Surrogate-model predictions

Formula  Space group  Case  Theory  Remark  Result
m-zirconium dioxide  -  P$_{\mathrm{Zr}}$–C$_{\mathrm{O}}$ center  ML-predicted hybrid DFT (HSE06)  -  binding energy (positive if they attract) (C_O(+6) + P_Zr(+1) → C_O–P_Zr(+7)) 0.73 eV
rutile titania  -  Mo$_{\mathrm{Ti}}$–Al$_{\mathrm{Ti}}$ center  surrogate hybrid DFT (HSE06)  -  binding energy (positive if they attract) (Al_Ti(+1) + Mo_Ti(+2) → Al_Ti–Mo_Ti(+3)) 0.05 eV
hexagonal germania  -  Zn$_{\mathrm{Ge}}$–P$_{\mathrm{Ge}}$ center  ML-predicted hybrid DFT (HSE06)  -  binding energy (positive if they attract) (Fermi level at mid-gap) 1.82 eV
gallium(III) nitride  -  Zn$_{\mathrm{Ga}}$–Mn$_{\mathrm{Ga}}$ center  ML-hybrid DFT (HSE06)  -  binding energy (positive if they attract) (Fermi level at the valence band's top) 0.75 eV
diamond cubic Si  Fd-3m  interstitial Cr next to interstitial Cu  ML-hybrid DFT (HSE06)  -  binding energy (positive if they attract) (Fermi level at the conduction band's bottom) 0.66 eV
monoclinic HfO2  P21/c  Be on Hf's site next to C on Hf's site  ML-hybrid DFT (HSE06)  shallow levels aren't counted  transition level above valence band (-2/-4) 4.57 eV
zinc blende SiGe  -  Ga$_{\mathrm{Si}}$–Ag$_{\mathrm{Si}}$ center, long-range-ordered alloy  ML-hybrid DFT (HSE06)  -  binding energy (positive if they attract) (Ag_Si(+1) + Ga_Si(-1) → Ag_Si–Ga_Si(0)) 0.28 eV
cubic diamond (carbon)  -  Vac$_{\mathrm{C}}$–Zn$_{\mathrm{C}}$ center  surrogate hybrid DFT (HSE06)  -  binding energy (positive if they attract) (between neutral defects) 7.87 eV
zinc-blende InP  F-43m  Al on In's site next to interstitial Fe  ML-estimated hybrid DFT (HSE06)  -  binding energy (positive if they attract) (Fermi level at mid-gap) 0.13 eV
HZO  Pc  Vac$_{\mathrm{Zr}}$–Be$_{\mathrm{Zr}}$ center, long-range-ordered alloy  surrogate hybrid DFT (HSE06)  shallow levels aren't counted  transition level above valence band (-1/-2) 1.63 eV
α-quartz SiO2  P3221  Ag on Si's site next to I on O's site  surrogate hybrid DFT (HSE06)  -  binding energy (positive if they attract) (Ag_Si(+1) + I_O(+2) → Ag_Si–I_O(+3)) 4.82 eV
orthorhombic yttrium trifluoride  Pnma  Nb interstitial migration, q = +2  ML-estimated DFT (r2SCAN)  -  migration barrier 1.91 eV
hafnon (hafnium orthosilicate)  -  Vac$_{\mathrm{Si}}$–Ag$_{\mathrm{Hf}}$ center  ML-hybrid DFT (HSE06)  -  binding energy (positive if they attract) (Ag_Hf(+1) + v_Si(0) → Ag_Hf–v_Si(+1)) 1.55 eV
alpha-Al2O3  R-3c  B on Al's site next to Nb on Al's site  ML-predicted hybrid DFT (HSE06)  shallow levels aren't counted  transition level above valence band (+1/0) 4.91 eV
Cu2O  Pn-3m  In on Cu's site next to interstitial F  estimated hybrid DFT (HSE06)  -  binding energy (positive if they attract) (Fermi level at the conduction band's bottom) 0.28 eV
Si2N2O  Cmc21  K on Si's site next to interstitial Cu  ML-hybrid DFT (HSE06)  -  binding energy (positive if they attract) (between neutral defects) 5.79 eV